Output of a DFT surrogate for known or invented materials.

When Ga2MnO4 (I-42m, No. 121) is calculated with ML-r²SCAN+rVV10 and PBEsol+U, the strongest infrared line wavenumber is 494 cm^-1. When Zr2KNa3O6 (C2/m, No. 12) is calculated with ML-r²SCAN with spin–orbit coupling, the spin splitting ΔCB is 0.0 meV.